Within ML-r²SCAN+rVV10, Nb₃ScTe₈ in R3m is found to have an E_coh of 4.34 eV atom⁻¹.
the Al₀.₉₃₇₅In₀.₀₆₂₅As/GaP₀.₅As₀.₅ interface, strained to GaAs (001) was studied in ML-HSE06 + spin-orbit coupling, where its predicted bandgap of In₀.₀₆₂₅Al₀.₉₃₇₅As equals 1.93 eV.
Within ML-r2SCAN meta-GGA, Ag₆MnLa in Fm-3m is found to have an atomic volume of 20.0 A^3/atom.
CuZrHf in Cmcm was studied in ML-r2SCAN meta-GGA, where its mean ε2 over 800–2500 nm (interband only, no Drude term) equals 40.5.
Rb₉TiHPbO₉ in C2/m was studied in ML-r2SCAN meta-GGA, where its predicted change in the smallest direct energy gap per unit volumetric strain equals -2.86 eV.
OsTi₃BrCl₉ in C2 was studied in ML-r²SCAN+U+rVV10, where its J_s equals 0.027 T.
Mg2CdGeSe2S2 in Pmn21 (at 300 K) was studied in ML-r2SCAN meta-GGA, where its ω at 90% κ_ph accumulation equals 98 cm⁻¹.
Sn₃Fe₉Mg₆Sr₃Te₅ in P4mm was studied in ML-r2SCAN meta-GGA, where its C44 equals 29.5 GPa.